Wherever a method is named below, the value is a machine-learned estimate of what it would give, not a calculation or measurement. Some random noise has been added.

The value we adopt for the surrogate HSE06 hybrid DFT interstitial trapping energy of the complex formed when an extra Fe atom between lattice sites joins a vacancy whose nearest neighbours include three Zn in α-germanium (remark: all defects neutral) is 1.8 eV.
Surrogate HSE06 hybrid DFT puts the attachment energy (one extra neutral interstitial joining a neutral cluster, positive if bound) for an interstitial Cr atom held at a vacancy with one C on neighbouring lattice sites in germanium at 4.6 eV.
The interstitial-to-cluster binding energy that surrogate HSE06 hybrid DFT assigns to an interstitial Al atom trapped by the vacancy-centred In3V cluster in diamond cubic Si (Fd-3m) (remark: all defects neutral) is 2.0 eV.
The entry for Ba on Ge's site next to interstitial H in diamond-cubic Ge (Fd-3m) records the surrogate HSE06 hybrid DFT binding energy (positive if they attract) (between neutral defects) as 2.11 eV.
We consider the O_i–Na_Si complex in zinc blende SiGe (ordered alloy), for which the surrogate HSE06 hybrid DFT binding energy (positive if they attract) (between neutral defects) is 1.1 eV.
We consider the SeB2V complex in Ge, for which the surrogate HSE06 hybrid DFT total association energy (energy released when the vacancy and all dopants come together, all species neutral) is about 2.48 eV.
Applied to a single N3MgV defect in diamond-cubic Ge (Fd-3m), surrogate HSE06 hybrid DFT gives the cluster binding energy (isolated neutral vacancy and dopants minus the neutral cluster) as 6.1 eV.
The neutral-interstitial binding energy obtained with surrogate HSE06 hybrid DFT for a vacancy with three N on neighbouring lattice sites in α-Ge with a single Ru interstitial attached is 1.35 eV.
System: a complex of the W interstitial and substitutional Ba (Wᵢ–Ba_Si) in silicon; functional: surrogate HSE06 hybrid DFT; binding energy (positive if they attract) (between neutral defects): about 2.5 eV.
This section concerns the defect in diamond-cubic Ge (Fd-3m) made by adding an interstitial Au atom to the Te3V complex, whose neutral-interstitial binding energy in surrogate HSE06 hybrid DFT is 2.59 eV.
For the dopant-decorated vacancy Ge2Zn2V in diamond cubic Si (Fd-3m), the total binding energy (neutral cluster relative to all its separate neutral parts, positive if bound) expected from surrogate HSE06 hybrid DFT is 4.7 eV.
Checked the surrogate HSE06 hybrid DFT pairing energy (neutral defects, energy released on pairing) for the Zr_Si–Nb_Si center in zinc-blende SiGe (an ordered alloy) and got 0.34 eV.
In the surrogate HSE06 hybrid DFT description of the (Cl(Si) + B(i)) complex in Si, the pairing energy for neutral defects (positive = bound) is 3.99 eV.
What does surrogate HSE06 hybrid DFT give for the interstitial detachment energy (cost of moving the added interstitial far from the cluster, all species neutral) of an extra N atom between lattice sites bound to a vacant site bordered by four As in substitutional positions in Si-I? about -0.1 eV.
